Machine-learning estimates, not calculations

* CoGe2 (201) on a LiTl (110) substrate: ML-r2SCAN+rVV10 separation work 1.46 J/m2
* Zr2Ni (110) on a SnTe (100) substrate: ML-r2SCAN+rVV10 (remark: this method failed a lab check: work of separation) separation work 2.55 J/m2
* Fddd Sc2S3(001) on Pca21 HfO2(110): ML-r2SCAN+rVV10 separation work 1.84 J/m2
* Pt (001) bonded to CdF2 (110): ML-r2SCAN+rVV10 (remark: this method failed a lab check: a work of adhesion's change between two substrates) ideal work of separation (W_sep) 1.07 J/m2
* Pm-3n Nb3Ge(110) on Fm-3m NiSi2(110): ML-r2SCAN+rVV10 separation work 4.01 J/m2
* PdCoO2 (0001) on a SnF4 (001) substrate: ML-r2SCAN+rVV10 (remark: this method failed a lab check: work of separation) separation work 1.03 J/m2
* Fd-3m ScNi2(110) on Fm-3m Cu(111): ML-r2SCAN+rVV10 separation work 3.76 J/m2
* Sr3Ti2O7 (001) on a CsBr (100) substrate: ML-r2SCAN+rVV10 separation work 0.23 J/m2
* ZrTe (11-20) on a CaHI (001) substrate: ML-r2SCAN+rVV10 (remark: this method failed a lab check: work of separation) separation work 0.27 J/m2
* Ni2Ge (001) on a CuBSe2 (101) substrate: ML-r2SCAN+rVV10 (remark: this method failed a lab check: work of separation) separation work 2.12 J/m2
* Rh2S3 (100) on a KZnF3 (110) substrate: ML-r2SCAN+rVV10 separation work 0.63 J/m2
* PdCu3 (100) on a Cr2O3 (0001) substrate: ML-r2SCAN+rVV10 (remark: this method failed a lab check: work of separation) separation work 1.87 J/m2
* Pnma IrSi(101) on Pnma Ir2Si(010): ML-r2SCAN+rVV10 separation work 3.92 J/m2
* TiIr3 (111) on a ScSe (100) substrate: ML-r2SCAN+rVV10 separation work 2.49 J/m2
* Fm-3m NiO(100) on F-43m Li2AgSb(100): ML-r2SCAN+rVV10 separation work 0.98 J/m2
* F-43m LuNiSb(110) on Fm-3m LaP(100): ML-r2SCAN+rVV10 separation work 1.32 J/m2
* ScSe (100) on a WC (10-10) substrate: ML-r2SCAN+rVV10 separation work 2.67 J/m2
* Cd (0001) on a HfMo2 (100) substrate: ML-r2SCAN+rVV10 separation work 2.83 J/m2
* Ni (110) on a hexagonal MoS2 (0001) substrate: ML-r2SCAN+rVV10 (remark: this method failed a lab check: work of separation) separation work 1.7 J/m2
* Pm-3n V3Sn(110) on P4/mmm FePd(001): ML-r2SCAN+rVV10 separation work 6.21 J/m2
* YTaO4 (001) on a BiGaO3 (001) substrate: ML-r2SCAN+rVV10 separation work 1.41 J/m2
* LuS (100) on an YPt2 (110) substrate: ML-r2SCAN+rVV10 separation work 2.64 J/m2
* FeNi (100) on a MoGe2 (001) substrate: ML-r2SCAN+rVV10 separation work 3.65 J/m2
* Cr3C (011) on an Ir2Si (001) substrate: ML-r2SCAN+rVV10 separation work 5.02 J/m2
* Ce (111) bonded to Al-terminated Nb2AlC (0001): ML-r2SCAN+rVV10 (remark: this method has passed no lab check, and failed one on pairs that react) ideal work of separation (W_sep) 2.79 J/m2
* Fm-3m NdSe(100) on I41/amd TaBO4(110): ML-r2SCAN+rVV10 (remark: this method failed a lab check: work of separation) separation work 1.24 J/m2
* Ca(001) on VB(101) (CrB structure): ML-r2SCAN+rVV10 (remark: this method has passed no lab check, and failed one on pairs that react) ideal work of separation (W_sep) 2.22 J/m2
* Au (100) on a BaAg5 (10-10) substrate: ML-r2SCAN+rVV10 separation work 2.2 J/m2
* Ni2Ge (001) on a BaO (100) substrate: ML-r2SCAN+rVV10 (remark: this method failed a lab check: work of separation) separation work 1.57 J/m2
* Zr5Ge3 (10-10) on a ZrTe3 (001) substrate: ML-r2SCAN+rVV10 separation work 2.03 J/m2
* Pnma Ir2Si(100) on R-3m LaCuO2(01-12): ML-r2SCAN+rVV10 (remark: this method failed a lab check: work of separation) separation work 1.79 J/m2
* P6/mmm HfB2(11-20) on P63/mmc Tm(10-10): ML-r2SCAN+rVV10 separation work 4.5 J/m2